ML estimates (not simulated directly)

According to ML-r2SCAN+rVV10 with HSE06 band edges, cubic C(111) deposited on AlO2H(100), fit 2 has a valence band discontinuity ΔE_v (positive if higher in the film) of 2.21 eV.
At the ML-r2SCAN+rVV10 with HSE06 band edges level, CaO2H2(0001) deposited on Ge2As2Te5(0001) shows a valence band discontinuity ΔE_v (positive if higher in the film) of -1.49 eV.
According to ML-r2SCAN+rVV10 with HSE06 band edges, TiO2(101) [I41/amd] deposited on Ga2Se3(010) has a valence band discontinuity ΔE_v (positive if higher in the film) of -2.87 eV.
At the ML-r2SCAN+rVV10 with HSE06 band edges level, Cs2PtCl6(111) deposited on K2PtCl4(111) shows a valence band discontinuity ΔE_v (positive if higher in the film) of -1.23 eV.
According to ML-r2SCAN+rVV10 with HSE06 band edges, GaP(110) deposited on Ba2ZnN2(001) has a valence band discontinuity ΔE_v (positive if higher in the film) of -1.30 eV.
At the ML-r2SCAN+rVV10 with HSE06 band edges level, Pna21 CdP2(010) on R-3m LiRhO2(0001) shows a valence band discontinuity ΔE_v (positive if higher in the film) of 0.74 eV.
According to ML-r2SCAN+rVV10 with HSE06 band edges, CaO2H2(0001) deposited on CaSc2O4(100), fit 2 has a valence band discontinuity ΔE_v (positive if higher in the film) of -1.36 eV.
According to ML-r2SCAN+rVV10 with HSE06 band edges, CsICl2(01-12) deposited on SrZnO2(001) has a valence band discontinuity ΔE_v (positive if higher in the film) of -0.22 eV.